Q: What does ML-HSE06 + SOC give for CdTe/GaSb on InP(110) (remark: this method failed a lab check)?
A: The conduction-band edge of GaSb above that of CdTe is 0.27 eV.

Q: What does ML-HSE06 + SOC give for the junction between In0.4375Ga0.5625As0.5625P0.4375 and In0.125Ga0.875As0.6875P0.3125 (substrate: GaAs(001)) (remark: this method failed a lab check)?
A: The conduction-band edge of In0.125Ga0.875As0.6875P0.3125 above that of In0.4375Ga0.5625As0.5625P0.4375 is 0.14 eV.

Q: What does ML-HSE06 + SOC give for the junction between ZnxCd1−xSe (x = 0.375) and HgxMg1−xSe (x = 0.25) (substrate: Cd0.6875Mg0.3125Se(001)) (remark: this method failed a lab check)?
A: The conduction-band edge of Hg0.25Mg0.75Se above that of Zn0.375Cd0.625Se is 0.23 eV.

Task: estimate the ML-HSE06 + SOC result for the junction between InxGa1−xAs (x = 0.125) and InP (substrate: InAs0.025P0.975(110)) (remark: this method failed a lab check).
Answer: conduction-band edge of InP above that of In0.125Ga0.875As 0.34 eV

Task: estimate the ML-HSE06 + SOC result for the junction between Si1−xGex (x = 0.28125) and Si1−xGex (x = 0.40625) (substrate: Si0.03125Ge0.96875(110)) (remark: this method failed a lab check).
Answer: conduction-band edge of Si0.59375Ge0.40625 above that of Si0.71875Ge0.28125 0.08 eV

Q: What does ML-HSE06 + SOC give for the junction between AlxGa1−xAs (x = 0.8125) and InxGa1−xP (x = 0.8125) (substrate: GaAs(001)) (remark: this method failed a lab check)?
A: The conduction-band edge of In0.8125Ga0.1875P above that of Al0.8125Ga0.1875As is -0.33 eV.

Q: What does ML-HSE06 + SOC give for the junction between ZnxCd1−xSe (x = 0.4375) and GaAs1−xSbx (x = 0.875) (substrate: Zn0.625Cd0.375Se(001)) (remark: this method failed a lab check)?
A: The conduction-band edge of GaAs0.125Sb0.875 above that of Zn0.4375Cd0.5625Se is 0.60 eV.

Q: What does ML-HSE06 + SOC give for the junction between CdS1−xSex (x = 0.5625) and In0.625Al0.0625Ga0.3125As0.625P0.375 (substrate: GaAs(001)) (remark: this method failed a lab check)?
A: The conduction-band edge of In0.625Al0.0625Ga0.3125As0.625P0.375 above that of CdS0.4375Se0.5625 is 0.36 eV.

Q: What does ML-HSE06 + SOC give for InP/In0.3125Al0.25Ga0.4375As on InP(110) (remark: this method failed a lab check)?
A: The conduction-band edge of In0.3125Al0.25Ga0.4375As above that of InP is -0.06 eV.

Task: estimate the ML-HSE06 + SOC result for the junction between In0.1875Al0.5Ga0.3125N and AlxGa1−xN (x = 0.8125) (substrate: AlN(10−10)) (remark: this method failed a lab check).
Answer: conduction-band edge of Al0.8125Ga0.1875N above that of In0.1875Al0.5Ga0.3125N 1.05 eV

Task: estimate the ML-HSE06 + SOC result for the junction between CdxMg1−xS (x = 0.9375) and Hg0.125Cd0.75Mg0.125S (substrate: GaSb(110)) (remark: this method failed a lab check).
Answer: conduction-band edge of Hg0.125Cd0.75Mg0.125S above that of Cd0.9375Mg0.0625S -0.12 eV

Q: What does ML-HSE06 + SOC give for GaAs0.875Sb0.125/In0.4375Ga0.5625P on In0.75Ga0.25P(001) (remark: this method failed a lab check)?
A: The conduction-band edge of In0.4375Ga0.5625P above that of GaAs0.875Sb0.125 is 0.29 eV.

Task: estimate the ML-HSE06 + SOC result for the junction between InxGa1−xN (x = 0.375) and AlxGa1−xN (x = 0.375) (substrate: Al0.1875Ga0.8125N(10−10)) (remark: this method failed a lab check).
Answer: conduction-band edge of Al0.375Ga0.625N above that of In0.375Ga0.625N 1.26 eV

Task: estimate the ML-HSE06 + SOC result for the junction between InxAl1−xAs (x = 0.5) and GaAs1−xPx (x = 0.1875) (substrate: GaAs(001)) (remark: this method failed a lab check).
Answer: conduction-band edge of GaAs0.8125P0.1875 above that of In0.5Al0.5As -0.02 eV

Task: estimate the ML-HSE06 + SOC result for the junction between AlxGa1−xSb (x = 0.0625) and AlAs1−xSbx (x = 0.5625) (substrate: GaSb(110)) (remark: this method failed a lab check).
Answer: conduction-band edge of AlAs0.4375Sb0.5625 above that of Al0.0625Ga0.9375Sb 0.20 eV

Q: What does ML-HSE06 + SOC give for the junction between InAs and Zn0.625Cd0.375S0.5Te0.5 (substrate: GaP(001)) (remark: this method failed a lab check)?
A: The conduction-band edge of Zn0.625Cd0.375S0.5Te0.5 above that of InAs is 0.68 eV.